Machine-learning estimates, not calculations

| Compound | Space group | System | Theory | Remark | Result |
|---|---|---|---|---|---|
| cuprite cuprous oxide | - | Nb_Cu-Cᵢ associate | surrogate HSE06 hybrid DFT | shallow levels aren't counted | (+1/0) thermodynamic transition level below the conduction band edge 1.5 eV |
| quartz (silica) | P3₂21 | P_Si-Hᵢ associate | surrogate HSE06 hybrid DFT | - | complex binding energy for EF at the CBM (isolated defects minus complex) 0.09 eV |